Estimated by a model fitted to DFT

Task: estimate the ML-r2SCAN+rVV10 result for trichromium silicide (100) [Pm-3n] on top of Cu2SnTe3(010) [Imm2].
Answer: interfacial work of separation 1.96 J/m²

Task: estimate the ML-r2SCAN+rVV10 result for Pm-3n Nb3Sn(100) on Pm-3m LuPd(100).
Answer: interfacial work of separation 3.2 J/m²

Task: estimate the ML-r2SCAN+rVV10 result for titanium aluminum carbide 312 (0001) [P63/mmc] on top of samarium(0001) [P63/mmc].
Answer: interfacial work of separation 2.91 J/m²

Task: estimate the ML-r2SCAN+rVV10 result for Cu3Au(111) [Pm-3m] on top of hafnium ditelluride (0001) [P-3m1].
Answer: interfacial work of separation 0.88 J/m²

Q: What does ML-r2SCAN+rVV10 give for Nb5Se4(100) [I4/m] on top of palladium ditelluride (0001) [P-3m1]?
A: The interfacial work of separation is 0.41 J/m².

Task: estimate the ML-r2SCAN+rVV10 result for CuAu(101) on top of rutile-type germanium dioxide (100) (remark: this method failed a lab check: a work of adhesion's change between two substrates).
Answer: interfacial work of separation 0.62 J/m²

Task: estimate the ML-r2SCAN+rVV10 result for Co2FeAl(110) [Fm-3m] on top of copper indium sulfide (101) [I-42d] (remark: this method failed a lab check: work of separation).
Answer: interfacial work of separation 1.76 J/m²

Task: estimate the ML-r2SCAN+rVV10 result for diyttrium carbide (10-14) [R-3m] on top of tungsten(110) [Im-3m].
Answer: interfacial work of separation 2.94 J/m²